formula; symmetry; case; functional; remark; result
P63/mmc Zr(0001) on Fm-3m CaTe(100); -; -; ML-r2SCAN+rVV10 with HSE06 band edges; this method failed a lab check; Schottky barrier Φ_n 0.15 eV
tetragonal SrYSiSn8; P4/mmm; -; ML-r2SCAN meta-GGA; -; shear modulus 21.4 GPa
tetragonal La2Ni3AlSi4; P-4m2; -; ML-r2SCAN meta-GGA; -; ω_p 4.12 eV
Ir(111) in contact with KBr(110); -; -; ML-r2SCAN+rVV10 with HSE06 band edges; -; Schottky barrier Φ_n 2.78 eV
amorphous La0.85Zr0.15O1.575; -; -; ML-r2SCAN+rVV10; a learned potential made the glass; ΔE_f -3.69 eV atom⁻¹
amorphous La48Hf34Sr10Si8 oxide; -; -; ML-r2SCAN+rVV10; a learned potential made the glass; mass density 6.80 g/cm³
monoclinic La2Si2O7(011) on a hexagonal SrCuAs(11-20) substrate, lattice match 2; -; -; ML-r2SCAN+rVV10 with HSE06 band edges; -; valence band discontinuity ΔE_v (positive if higher in La2Si2O7) -4.35 eV
monoclinic NaPtAsSeS(100) surface; P2_1; -; ML-r2SCAN meta-GGA; -; surface energy per unit area 0.28 J/m2
orthorhombic BaCdTe2(100) surface; Pnma; -; ML-r2SCAN+rVV10; -; valence band maximum below the vacuum level 5.30 eV
cubic Hf3Nb3N; Fd-3m; -; ML-r2SCAN meta-GGA; -; average linear thermal expansion coefficient at 300 K 6.6 ×10⁻⁶ K⁻¹
Pd5Pt; Cmmm; Pt and Pd on each other's sites, charge: 0; ML-r2SCAN meta-GGA; -; formation energy of a close antisite pair 0.06 eV
Er3Si5/ZnTe(001) metal-semiconductor junction; -; -; ML-r2SCAN meta-GGA; -; interface energy E_int 0.05 J/m2
α-In2Se3 monolayer (tetrahedral In down)/Zn(0001); -; -; ML-r2SCAN+rVV10; -; unrelaxed W_sep 0.33 J/m2
triclinic Li18Zn3Br8F16; P1; -; ML-r2SCAN+rVV10; -; formation energy -2.60 eV atom⁻¹
tetragonal CsFeGe2O6; I4_1/a; -; ML-r2SCAN+U; -; shear modulus 20.8 GPa
BaLaAgS3; Cmcm; -; ML-r2SCAN+rVV10 and HSE06; -; ε_inf 5.56
orthorhombic LaCaCu; Cmcm; -; ML-r2SCAN meta-GGA; -; formation energy -0.08 eV atom⁻¹
amorphous Sn7Te93; -; -; ML-r2SCAN+rVV10; a learned potential made the glass; Young modulus 20.5 GPa
tetragonal LuSe2(111) surface; P4/nmm; -; ML-r2SCAN meta-GGA; -; work function 4.76 eV
hexagonal Y3CoAlTe7(11-20) surface; P6_3; from the bulk band edges; ML-r2SCAN meta-GGA; -; valence band maximum below the vacuum level 4.51 eV
tetragonal KCuSe2; I-42d; -; ML-r2SCAN+rVV10; -; formation energy -0.59 eV atom⁻¹
tetragonal ZnNi4(110) surface; I4/m; -; ML-r2SCAN meta-GGA; -; surface energy per unit area 2.27 J/m2
orthorhombic Rb2WI5Cl; Fmm2; -; ML-r2SCAN+U+rVV10; -; electron band mass 1.11 m0
α-In2Se3 monolayer (tetrahedral In down)/Ni(111); -; -; ML-r2SCAN+rVV10 with HSE06 band edges; this method failed a lab check; Schottky barrier Φ_n 0.25 eV
cubic TiPt3; Pm-3m; (Pt_Ti + Ti_Pt) defect complex, charge: 0; ML-r2SCAN meta-GGA; -; formation energy of a close antisite pair 2.00 eV
hexagonal Ti2In10W3; P-6; -; ML-r2SCAN, from the Fermi surface; -; mean free-carrier plasma frequency ω_pl 2.63 eV
triclinic C9H6Br3N; P-1; -; ML-HSE06 hybrid DFT; -; estimated band gap 3.86 eV
MoSSe monolayer (Se side down)/NbS2; -; -; ML-r2SCAN+rVV10 with HSE06 band edges; this method failed a lab check; Schottky barrier Φ_n 1.84 eV
Pt(001) in contact with Ti-terminated Ti2AlC(0001); -; -; ML-r2SCAN+rVV10; this method failed a lab check; ideal work of separation 6.45 J/m2
tetragonal Au2Ni2AlO; I-42d; -; ML-r2SCAN meta-GGA; without LO-TO splitting; top zone-centre optical mode 545 cm^-1
ZnPtAs2O7; Imma; -; ML-HSE06 hybrid DFT; -; estimated band gap 1.01 eV
SnO monolayer/Sb(01-12); -; -; ML-r2SCAN+rVV10; -; unrelaxed W_sep 0.30 J/m2